Neural-network predictions for possibly hypothetical materials (not calculations)

At the ML-HSE06 hybrid DFT level, the (110) facet of MnO6PaPt (space group #15) (from the bulk band edges) shows an E_vac − E_VBM of 6.82 eV. At the ML-r2SCAN+rVV10 level, the (0001) facet of Bi8CdO24Sr3 (space group #162) (from the bulk band edges) shows an E_vac − E_VBM of 6.69 eV. At the ML-HSE06 hybrid DFT level, the (201) facet of Cd2MgO8P2 (space group #5) (from the bulk band edges) shows an E_vac − E_VBM of 8.53 eV. At the ML-HSE06 hybrid DFT level, the (112) facet of AgAsO4Ra (space group #63) (from the bulk band edges) shows an E_vac − E_VBM of 6.26 eV.